Surrogate-model predictions

crystal & theory & remark & W$_{sep}$ [J m⁻²] \\
\hline
monoclinic Ir$_{4}$Si$_{5}$(001) deposited on orthorhombic LaOS(110) & ML-estimated r2SCAN+rVV10 & this method failed a lab check: work of separation & 1.62 \\